Si2PoO6 (space group P-1); ML-HSE06 hybrid DFT (remark: without LO-TO splitting); maximum zone-center phonon frequency (no LO-TO splitting): 1122 cm⁻¹
Y3Si5 on 4H-SiC(000-1); ML-r2SCAN meta-GGA; γ_int: 1.61 J/m2
triclinic RuPd2KBr8 (space group P-1); ML-r2SCAN+rVV10; m_h: 4.2 m_0
Al0.75Ga0.25As0.375Sb0.625/GaP grown on InP(110); ML-HSE06 + spin-orbit coupling (remark: this method failed a lab check); conduction band offset ΔE_c (positive if lower in Al0.75Ga0.25As0.375Sb0.625): -0.56 eV